Calculated results with some random noise added

diamond-cubic Ge in Fd-3m, C substituting for Ge next to Si at a site normally held by Ge
functional: approximate HSE06
neutral complex dissociation energy: 0.64 eV

α-quartz SiO2, single Na interstitial paired with the Ge-on-Si substitution at nearest-neighbour distance
functional: approximate HSE06
binding energy (positive if they attract) (Ge_Si(0) + Na_i(+1) → Ge_Si–Na_i(+1)): -0.12 eV

wurtzite AlN, B on Al's site next to S on N's site
functional: approximate HSE06
fixed-charge binding energy for B_Al(0) + S_N(+1) → B_Al–S_N(+1): 0.75 eV

zinc-blende InP, P on the In sublattice and the Be-on-In substitution side by side
functional: approximate HSE06
pair binding energy (Be_In(-1) + P_In(+2) → Be_In–P_In(+1)): 0.65 eV

cubic Sc2O3 in Ia-3, complex of Mg on the Sc site and a missing Sc atom
functional: approximate HSE06
remark: Mg_Sc–v_Sc(-4) may not be converged
binding energy of the -4 complex: -0.92 eV

4H-SiC, nearest-neighbor pair of P in place of one Si atom and a Be_Si substitution
functional: approximate HSE06
charge-neutral pair binding energy: 3.07 eV

diamond cubic Si, Sb occupying one Si site next to substitutional As on the Si site
functional: approximate HSE06
fixed-charge binding energy (q = 0): 0 eV

monoclinic HfO2, Ba in place of one Hf atom paired with Ca in place of one Hf atom
functional: approximate HSE06
remark: the host may rearrange around Ba_Hf–Ca_Hf(+1); a lower state of Ba_Hf–Ca_Hf(+1) may be missing; the host may rearrange around Ba_Hf(+1); a lower state of Ba_Hf(+1) may be missing; the host may rearrange around Ca_Hf(0)
complex binding energy, Ba_Hf(+1) + Ca_Hf(0) → Ba_Hf–Ca_Hf(+1): 2.23 eV

beta-Ga2O3 in C2/m, Si_Ga-Zn_Ga complex
functional: approximate HSE06
binding energy (positive if they attract) (Fermi level at mid-gap): 0.7 eV

monoclinic ZrO2, F on O's site next to Ti on Zr's site
functional: approximate HSE06
energy gain upon F_O(+1) + Ti_Zr(0) → F_O–Ti_Zr(+1): -0.34 eV

α-Al2O3, single Al vacancy directly beside the Y-on-Al substitution
functional: approximate HSE06
remark: the host may rearrange around Y_Al–v_Al(+3); Y_Al–v_Al can rearrange into a lower defect; v_Al(+2) can rearrange into a lower defect; the host may rearrange around v_Al(+2); v_Al can rearrange into a lower defect
binding energy (positive if they attract) (Y_Al(+1) + v_Al(+2) → Y_Al–v_Al(+3)): 1.02 eV

anatase (TiO2), nearest-neighbor pair of a Mg_Ti substitution and F at an O site
functional: approximate HSE06
remark: the host may rearrange around F_O–Mg_Ti(+1); the host may rearrange around Mg_Ti(+2)
complex binding energy with E_F at the host's own trapped hole's level: -0.11 eV